Estimated by a model fitted to DFT

## Rb₂PtCl₆(111)/TlErS₂(0001) interface
ML-estimated r2SCAN+rVV10 results
work of separation: 0.2 J/m²

## P-3m1 SrZn2P2(0001) on R-3m BaSiF6(11-20)
ML-estimated r2SCAN+rVV10 results
work of separation: 0.3 J/m²

## Pb(001) bonded to LiF(001)
ML-estimated r2SCAN+rVV10 results
remark: this method failed a lab check: a work of adhesion's change between two substrates
work of separation: 0.2 J/m²

## Zn(0001) bonded to Na₂O(110)
ML-estimated r2SCAN+rVV10 results
remark: this method failed a lab check: a work of adhesion's change between two substrates
work of separation: 1.1 J/m²

## WC(112̄0)/Nb₃Au(110) interface
ML-estimated r2SCAN+rVV10 results
work of separation: 5 J/m²

## CuZn(110) bonded to rutile-structured TiO₂(110)
ML-estimated r2SCAN+rVV10 results
remark: this method failed a lab check: a work of adhesion's change between two substrates
work of separation: 1.1 J/m²

## ScAs(100)/Fe₄N(111) interface
ML-estimated r2SCAN+rVV10 results
work of separation: 2.6 J/m²

## Ru(0001) bonded to VC(110)
ML-estimated r2SCAN+rVV10 results
remark: this method has passed no lab check, and failed one on pairs that react
work of separation: 5.3 J/m²

## Zr(0001)/YCu₅(101̄0) interface
ML-estimated r2SCAN+rVV10 results
work of separation: 3.3 J/m²

## CuTe(001)/Li₂CN₂(101) interface
ML-estimated r2SCAN+rVV10 results
remark: this method failed a lab check: work of separation
work of separation: 0.3 J/m²

## Sn(100)/CsN₃(110) interface
ML-estimated r2SCAN+rVV10 results
remark: this method failed a lab check: work of separation
work of separation: 0.1 J/m²

## Tl(0001) bonded to TiSi(110)
ML-estimated r2SCAN+rVV10 results
remark: this method has passed no lab check, and failed one on pairs that react
work of separation: 1.2 J/m²